At the ML-r2SCAN level, InFe2Ag4BS8 (#82) shows a mean lattice thermal conductivity with one isotope of each element at 300 K by the Boltzmann equation in r2SCAN of 0.67 W/(m K).
According to ML-r2SCAN, C17H15ClO (P-1) (at 300 K) has an isotopically pure lattice thermal conductivity of 1.48 W/(m K).
At the ML-r2SCAN level, a (001) slab of GaHfO2(BO3) (#9) shows an ionization potential of 7.36 eV.
According to ML-r2SCAN, Sr2HfS4 (strontium hafnium sulfide) (#3) (remark: without LO-TO splitting) has a highest zone-center phonon frequency of 366 cm⁻¹.
According to ML-r2SCAN, Re on Si(001), with segregated Be has an interface energy of 0.98 J/m².
At the ML-r2SCAN level, the intermetallic MoRu3 (10-10) surface (#194) shows a surface energy of 2.79 J/m².
At the ML-HSE06 level, YCrO4 (I4122) shows an electronic permittivity of 4.08.
At the ML-r2SCAN level, the ordered SiAs0.5P0.5 (001) surface (#122) shows a surface energy of 0.91 J/m².
According to ML-r2SCAN, Ta3Mo3C (Cm) has a resistivity at 300 K of 17.6 μΩ cm.
According to ML-r²SCAN+rVV10 with HSE06 band edges, a film of Cu3TaSe4(100) on SiO2(100) (I-42d) has a valence offset (film less substrate) of 3.97 eV.
According to ML-r²SCAN+rVV10 with HSE06 band edges, a film of Zn2V2O7(021) on Sr2Ta2O7(010) has a valence offset (film less substrate) of -0.44 eV.
According to ML-r2SCAN, Hf2Sc3B4W6N12 (#65) has a shear modulus of 200 GPa.
According to ML-r²SCAN+U and HSE06, KMnC2S3O3 (P1) has a static dielectric constant of 6.12.
According to ML-r²SCAN+U+rVV10, LiTi3Cu4Pt2O13 (#2) has an estimated band gap of 0.49 eV.
At the ML-r²SCAN+rVV10 level, the Ba3SbInO3 (11-28) surface (#194) shows an ionization potential of 2.83 eV.
At the ML-r2SCAN level, an ErH2 contact to AlP(110) shows an interface energy of 0.32 J/m².
According to ML-r2SCAN, intermetallic Ni2RhSn (#123) has a shear modulus of 88 GPa.
At the ML-DD-RSH-CAM with spin-orbit coupling level, CsKTa2O6 (R3m) shows an estimated band gap of 4.84 eV.
At the ML-r2SCAN level, a (010) slab of AgFeS2 (silver iron sulfide) (#36) shows a surface energy of 0.31 J/m².
At the ML-r2SCAN level, the KDy(SO4)2 (11-1) surface (#2) (from the bulk band edges) (remark: 4f levels left out) shows an ionization potential of 7.88 eV.
According to ML-r²SCAN+D4, a (0001) slab of Pt2Bi3Se (platinum bismuth selenide) (#164) has a surface energy of 0.29 J/m².
According to ML-r2SCAN, Sr18MnSn6Ge2O36 (#69) (remark: without LO-TO splitting) has a highest zone-center phonon frequency of 758 cm⁻¹.
At the ML-r2SCAN level, intermetallic BaAg11In (#12) shows an estimated band gap of 0.00 eV.
At the ML-r2SCAN level, Ni18AlO38 (nickel aluminum oxide) (#148) shows an estimated band gap of 0.00 eV.